Estimates, from a fitted model

# ML-estimated band-gap energy [eV]; ML-estimated volume per atom V₀ [Å³]
Cd12In5RbSe14Te6, 1.62, 30.4
CrOCl0.92H0.08, 2.56, 15.50
RbEuGeS4, 1.74, 26.4
In0.4Sc0.6TlTe2, 0.64, 31.5
NaMg0.95Hg0.05SbSe3, 1.76, 25.6
F-43m AsCdLi, 0.62, 20.3
Ge0.3P1.7Pd, 0.78, 16.90
AgBI2O3Zn2, 3.88, 22.0
Pnma BaDy2Cu0.85Li0.15O5, 2.30, 13.68
In0.05Ga0.95Sb, 0.66, 28.8
CoPtTeO6, 1.89, 11.09
As4Pb9Se15, 0.70, 27.4
CrI2.7Br0.3, 0.98, 32.5
HgSe4SnSr, 2.06, 29.0
P-1 CrGe6K3N6, 1.54, 17.27
AuNaOS, 1.72, 18.84
Tl0.5Na1.5Se, 2.02, 26.6
MgGeSeO6, 4.76, 10.44
SnSe0.16S1.84, 1.97, 23.1
AgS4ScZr, 1.63, 21.6
EuGd2O0.8S3.2, 1.77, 22.0
CaTe0.9Se0.1, 3.54, 31.4
P21/c AlV(TiO4)2, 3.02, 11.54
C2/m Cd2K3O6Y, 3.26, 15.89